# Machine-learning estimates for real and hypothetical materials (not first-principles results)

ML-HSE06+D3 predicts that Er₂SnCl₂ (R3̄m, #166) has a ΔH_f of -1.73 eV atom⁻¹.
ML-r²SCAN predicts that a RhGa/ZnS(110) stack has an interfacial energy σ of 1.27 J m-2.
ML-r2SCAN+rVV10 gives amorphous Hf58Si22La20 oxide (remark: a learned potential made the glass) an elastic modulus (E) of 110 GPa.
ML-HSE06 with spin–orbit coupling predicts that the In₀.₃₁₂₅Ga₀.₆₈₇₅As₀.₄₃₇₅P₀.₅₆₂₅–Ga₀.₈₁₂₅Al₀.₁₈₇₅As heterointerface, pseudomorphic on InP(001) (remark: this method failed a lab check) has an E_v(In₀.₃₁₂₅Ga₀.₆₈₇₅As₀.₄₃₇₅P₀.₅₆₂₅) - E_v(Al₀.₁₈₇₅Ga₀.₈₁₂₅As) of -0.11 eV.
ML-r2SCAN+rVV10 with HSE06 band edges predicts that cubic SrCl₂(111) grown on rhombohedral CuInO₂(011̄2) has an E_v(SrCl₂) - E_v(CuInO₂) of -2.35 eV.
ML-GW (G0W0 from HSE06) predicts that HgN₂ (Pnnm, #58) has an estimated band gap of 2.19 eV.
ML-r²SCAN gives Ca₃Pd₄Al₂ (C2/m, #12) a shear modulus of 24.8 GPa.
ML-r²SCAN gives a PtTe/β-Ga₂O₃(010) stack an interfacial energy σ of 1.43 J m-2.
ML-r²SCAN gives V_O⁰ in LaOAl (P6̄2m, #189) (O-rich) a formation energy E_f of 6.17 eV.
ML-r²SCAN predicts that MnGa₂Pd₇Rh₂O (Cccm, #66) has an ω_p of 3.26 eV.
ML-r2SCAN+U gives LaSrO₄ (C2/c, #15) a m_e* of 4.8 mₑ.
ML-r²SCAN gives Hf4NiIr (I422) a bulk modulus of 153 GPa.
ML-HSE predicts that Sr₂Mg₂BeCdAs₄ (R3̄, #148) has an estimated band gap of 1.70 eV.
ML-r2SCAN+rVV10 gives a (100) slab of titanium trisulfide (P1̄, #2) (from the bulk band edges) an E_vac − E_VBM of 5.37 eV.
ML-r²SCAN predicts that NiSi2 on AlGaSb2(110) has an interfacial energy σ of 0.83 J m-2.
ML-r²SCAN gives Ba3Sn8Bi (P3m1) an ω_p of 2.72 eV.